formula & symmetry & theory & lattice vibrational free energy at 1000 K [meV/atom] \\
\hline
Mg5Se4S & P3m1 & ML-DFT (r2SCAN) & -364 \\
AlC$_{2}$V$_{3}$ & P6$_{3}$/mmc, hexagonal & ML-DFT (r2SCAN) & -164 \\
Ba$_{3}$O$_{8}$P$_{2}$ & R$\bar{3}$m, rhombohedral & ML-DFT (r2SCAN) & -230 \\
Co$_{3}$Cu$_{4}$O$_{12}$Y & Im$\bar{3}$, cubic & ML-r²SCAN+U & -178 \\